1. monolayer ZrS2 on NbS2: ML-r2SCAN+rVV10 unrelaxed work of separation W_sep 0.3 J m⁻²
2. AuIn2 (111) contact to 1L-BiOBr: ML-r2SCAN+rVV10 unrelaxed work of separation W_sep 0.3 J m⁻²
3. Td-WTe2 contact to 1L-PdSe2: ML-r2SCAN+rVV10 unrelaxed work of separation W_sep 0.3 J m⁻²
4. arsenic (0001) contact to 1L-Sb2Te3: ML-r2SCAN+rVV10 unrelaxed work of separation W_sep 0.3 J m⁻²
5. monolayer arsenene on Ni(111): ML-r2SCAN+rVV10 unrelaxed work of separation W_sep 1.7 J m⁻²
6. titanium nitride (110) contact to 1L-phosphorene: ML-r2SCAN+rVV10 unrelaxed work of separation W_sep 2.0 J m⁻²
7. monolayer HfS2 on HfN(100): ML-r2SCAN+rVV10 unrelaxed work of separation W_sep 2.0 J m⁻²
8. nickel disilicide (110) contact to 1L-PtSe2: ML-r2SCAN+rVV10 unrelaxed work of separation W_sep 0.5 J m⁻²